- monolayer MoSSe (S side down) on a Hf (10-10) electrode: ML-r2SCAN+rVV10 work per unit area to rigidly separate the interface 4.1 J m-2
- monolayer SnS on a NiTe2 electrode: ML-r2SCAN+rVV10 work per unit area to rigidly separate the interface 0.4 J m-2
- monolayer MoSSe (S side down) on a PtTe electrode: ML-r2SCAN+rVV10 work per unit area to rigidly separate the interface 0.3 J m-2
- monolayer Bi2Se3 on a NbS2 electrode: ML-r2SCAN+rVV10 work per unit area to rigidly separate the interface 0.3 J m-2
- monolayer MoSi2N4 on a ZrTe2 electrode: ML-r2SCAN+rVV10 work per unit area to rigidly separate the interface 0.3 J m-2
- monolayer SnSe2 on a Sb (01-12) electrode: ML-r2SCAN+rVV10 work per unit area to rigidly separate the interface 0.4 J m-2
- monolayer α-In2Se3 (octahedral In down) on a Ga (010) electrode: ML-r2SCAN+rVV10 work per unit area to rigidly separate the interface 1.8 J m-2
- monolayer phosphorene on a Cu (110) electrode: ML-r2SCAN+rVV10 work per unit area to rigidly separate the interface 1.7 J m-2
- monolayer GaS on VN(100): ML-r2SCAN+rVV10 work per unit area to rigidly separate the interface 0.5 J m-2
- monolayer MoSSe (Se side down) on a MoSi2 (110) electrode: ML-r2SCAN+rVV10 work per unit area to rigidly separate the interface 0.8 J m-2
- monolayer SnS2 on PdTe2: ML-r2SCAN+rVV10 work per unit area to rigidly separate the interface 0.2 J m-2
- monolayer BiOBr on a NbC (100) electrode: ML-r2SCAN+rVV10 work per unit area to rigidly separate the interface 0.5 J m-2
- monolayer PtS2 on a NiSi2 (111) electrode: ML-r2SCAN+rVV10 work per unit area to rigidly separate the interface 0.7 J m-2
- monolayer SnS on an Al (111) electrode: ML-r2SCAN+rVV10 work per unit area to rigidly separate the interface 0.5 J m-2
- monolayer PbI2 on a Cu (100) electrode: ML-r2SCAN+rVV10 work per unit area to rigidly separate the interface 0.5 J m-2
- monolayer MoS2 on a Pt3Sn (111) electrode: ML-r2SCAN+rVV10 work per unit area to rigidly separate the interface 0.9 J m-2